Predictions of a model fitted to DFT for known or invented materials (not calculations)

Ra3Sc2SO9 (space group P63mc) by ML-DFT (r2SCAN) -> mean phonon frequency 343 cm-1